formula, method, remark, static dielectric constant
amorphous Hf40Pb30N30 oxide, ML-r²SCAN, a learned potential made the glass, 16